# Surrogate-model predictions

a-Ta<sub>2</sub>O<sub>5</sub>–Al<sub>2</sub>O<sub>3</sub>–TeO<sub>2</sub> (45.7 mol% Ta<sub>2</sub>O<sub>5</sub>, 44.8 mol% Al<sub>2</sub>O<sub>3</sub>, 9.5 mol% TeO<sub>2</sub>) was studied in ML-r²SCAN with HSE06's shift (remark: a learned potential made the glass; this method failed a lab check), where its predicted band gap energy by the Tauc method equals 4.77 eV.
amorphous C45Al35Si20 oxide was studied in ML-r²SCAN with HSE06's shift (remark: a learned potential made the glass; this method failed a lab check), where its predicted band gap energy by the Tauc method equals 6.50 eV.
Within ML-r²SCAN with HSE06's shift, amorphous Sr29Hf52S19 (remark: a learned potential made the glass; this method failed a lab check) is found to have a predicted band gap energy by the Tauc method of 2.40 eV.
Within ML-r²SCAN with HSE06's shift, amorphous Ge8Te49Se43 (remark: a learned potential made the glass; this method failed a lab check) is found to have a predicted band gap energy by the Tauc method of 0.80 eV.
a-SiO<sub>2</sub>–ZrO<sub>2</sub>–La<sub>2</sub>O<sub>3</sub> (51.9 mol% SiO<sub>2</sub>, 37.6 mol% ZrO<sub>2</sub>, 10.5 mol% La<sub>2</sub>O<sub>3</sub>) was studied in ML-r²SCAN with HSE06's shift (remark: a learned potential made the glass; this method failed a lab check), where its predicted band gap energy by the Tauc method equals 5.72 eV.
Within ML-r²SCAN with HSE06's shift, a-P<sub>2</sub>O<sub>5</sub>–MgO (60 mol% P<sub>2</sub>O<sub>5</sub>, 40 mol% MgO) (remark: a learned potential made the glass; this method failed a lab check) is found to have a predicted band gap energy by the Tauc method of 7.39 eV.
Within ML-r²SCAN with HSE06's shift, a-Ta<sub>2</sub>O<sub>5</sub>–ZrO<sub>2</sub>–Nb<sub>2</sub>O<sub>5</sub> (33.1 mol% Ta<sub>2</sub>O<sub>5</sub>, 49.6 mol% ZrO<sub>2</sub>, 17.3 mol% Nb<sub>2</sub>O<sub>5</sub>) (remark: a learned potential made the glass; this method failed a lab check) is found to have a predicted band gap energy by the Tauc method of 4.46 eV.
Within ML-r²SCAN with HSE06's shift, amorphous Hf61Co23Al16 oxynitride with 50% N (remark: a learned potential made the glass; this method failed a lab check) is found to have a predicted band gap energy by the Tauc method of 3.18 eV.
amorphous Hf70Al30 oxynitride with 48% N was studied in ML-r²SCAN with HSE06's shift (remark: a learned potential made the glass; this method failed a lab check), where its predicted band gap energy by the Tauc method equals 3.48 eV.
Within ML-r²SCAN with HSE06's shift, a-Ta<sub>2</sub>O<sub>5</sub>–ZrO<sub>2</sub>–Bi<sub>2</sub>O<sub>3</sub>–Ga<sub>2</sub>O<sub>3</sub> (32.6 mol% Ta<sub>2</sub>O<sub>5</sub>, 48.5 mol% ZrO<sub>2</sub>, 15.2 mol% Bi<sub>2</sub>O<sub>3</sub>, 3.8 mol% Ga<sub>2</sub>O<sub>3</sub>) (remark: a learned potential made the glass; this method failed a lab check) is found to have a predicted band gap energy by the Tauc method of 4.36 eV.
Within ML-r²SCAN with HSE06's shift, a-Te<sub>38</sub>S<sub>33</sub>Al<sub>29</sub> (remark: a learned potential made the glass; this method failed a lab check) is found to have a predicted band gap energy by the Tauc method of 1.11 eV.
a-Si<sub>0.73</sub>Al<sub>0.21</sub>B<sub>0.06</sub>O<sub>0.91</sub>N<sub>0.63</sub> was studied in ML-r²SCAN with HSE06's shift (remark: a learned potential made the glass; this method failed a lab check), where its predicted band gap energy by the Tauc method equals 5.35 eV.
amorphous Hf21Ga22Se57 was studied in ML-r²SCAN with HSE06's shift (remark: a learned potential made the glass; this method failed a lab check), where its predicted band gap energy by the Tauc method equals 2.08 eV.
Within ML-r²SCAN with HSE06's shift, a-Al<sub>2</sub>O<sub>3</sub>-TiO<sub>2</sub> (molar ratio 72.4:27.6) (remark: a learned potential made the glass; this method failed a lab check) is found to have a predicted band gap energy by the Tauc method of 4.34 eV.
amorphous Si79B13Mg8 oxynitride with 34% N was studied in ML-r²SCAN with HSE06's shift (remark: a learned potential made the glass; this method failed a lab check), where its predicted band gap energy by the Tauc method equals 5.42 eV.
a-TeO<sub>2</sub>-TiO<sub>2</sub> (molar ratio 79:21) was studied in ML-r²SCAN with HSE06's shift (remark: a learned potential made the glass; this method failed a lab check), where its predicted band gap energy by the Tauc method equals 3.53 eV.
Within ML-r²SCAN with HSE06's shift, a-HfO<sub>2</sub>–Al<sub>2</sub>O<sub>3</sub>–TiO<sub>2</sub> (74 mol% HfO<sub>2</sub>, 15.6 mol% Al<sub>2</sub>O<sub>3</sub>, 10.4 mol% TiO<sub>2</sub>) (remark: a learned potential made the glass; this method failed a lab check) is found to have a predicted band gap energy by the Tauc method of 4.37 eV.
Within ML-r²SCAN with HSE06's shift, a-HfO<sub>2</sub>–SiO<sub>2</sub>–TiO<sub>2</sub>–La<sub>2</sub>O<sub>3</sub> (34.2 mol% HfO<sub>2</sub>, 31 mol% SiO<sub>2</sub>, 27.8 mol% TiO<sub>2</sub>, 7 mol% La<sub>2</sub>O<sub>3</sub>) (remark: a learned potential made the glass; this method failed a lab check) is found to have a predicted band gap energy by the Tauc method of 4.49 eV.
Within ML-r²SCAN with HSE06's shift, a-Al<sub>0.83</sub>Ba<sub>0.17</sub>O<sub>0.86</sub>N<sub>0.37</sub> (remark: a learned potential made the glass; this method failed a lab check) is found to have a predicted band gap energy by the Tauc method of 4.29 eV.
Within ML-r²SCAN with HSE06's shift, amorphous Si77Al14La5Zn4 oxide (remark: a learned potential made the glass; this method failed a lab check) is found to have a predicted band gap energy by the Tauc method of 6.68 eV.
amorphous B77Cu23 oxide was studied in ML-r²SCAN with HSE06's shift (remark: a learned potential made the glass; this method failed a lab check), where its predicted band gap energy by the Tauc method equals 4.85 eV.
Within ML-r²SCAN with HSE06's shift, a-Al<sub>2</sub>O<sub>3</sub>–La<sub>2</sub>O<sub>3</sub>–CaO (64 mol% Al<sub>2</sub>O<sub>3</sub>, 16.2 mol% La<sub>2</sub>O<sub>3</sub>, 19.8 mol% CaO) (remark: a learned potential made the glass; this method failed a lab check) is found to have a predicted band gap energy by the Tauc method of 6.06 eV.
Within ML-r²SCAN with HSE06's shift, a-MgO–GeO<sub>2</sub> (75 mol% MgO, 25 mol% GeO<sub>2</sub>) (remark: a learned potential made the glass; this method failed a lab check) is found to have a predicted band gap energy by the Tauc method of 4.17 eV.
a-P<sub>2</sub>O<sub>5</sub>–Ta<sub>2</sub>O<sub>5</sub>–GeO<sub>2</sub> (44.2 mol% P<sub>2</sub>O<sub>5</sub>, 22.5 mol% Ta<sub>2</sub>O<sub>5</sub>, 33.3 mol% GeO<sub>2</sub>) was studied in ML-r²SCAN with HSE06's shift (remark: a learned potential made the glass; this method failed a lab check), where its predicted band gap energy by the Tauc method equals 5.05 eV.